Estimated by a model fitted to DFT

{"formula": "cubic SrPd2(111) deposited on trigonal HfS2(0001)", "xc": "surrogate r²SCAN+rVV10", "remark": "this method failed a lab check: work of separation", "interface separation energy [J m-2]": 1.31}
{"formula": "cubic Na(111) deposited on orthorhombic RuP2(001)", "xc": "surrogate r²SCAN+rVV10", "remark": "this method failed a lab check: work of separation", "interface separation energy [J m-2]": 1.6}
{"formula": "rhombohedral KLaTe2(10-14) deposited on SiO2(100) [P41212]", "xc": "surrogate r²SCAN+rVV10", "interface separation energy [J m-2]": 1.55}
{"formula": "P63mc InN(11-20) on Fm-3m ThO2(110)", "xc": "surrogate r²SCAN+rVV10", "interface separation energy [J m-2]": 1.09}
{"formula": "tetragonal Cu2CdGeSe4(001) deposited on hexagonal MgMoN2(10-12)", "xc": "surrogate r²SCAN+rVV10", "interface separation energy [J m-2]": 0.57}
{"formula": "cubic ScPt(110) deposited on cubic LaBi(100)", "xc": "surrogate r²SCAN+rVV10", "interface separation energy [J m-2]": 1.62}
{"formula": "tetragonal HgCdTe2(001) [zincblende (100)] deposited on tetragonal BPO4(100)", "xc": "surrogate r²SCAN+rVV10", "interface separation energy [J m-2]": 0.21}
{"formula": "interface between Ru(0001) and Li2SiO3(100) (lithium metasilicate structure)", "xc": "surrogate r²SCAN+rVV10", "remark": "this method failed a lab check: a work of adhesion's change between two substrates", "work of interfacial separation per unit area [J m-2]": 0.71}